Machine-learning estimates, not calculations

| Crystal | Method | Work of separation [J m-2] |
|---|---|---|
| hexagonal YCu₅ (10-10) deposited on hexagonal AlB₂ (0001) | estimated r2SCAN+rVV10 | 3.5 |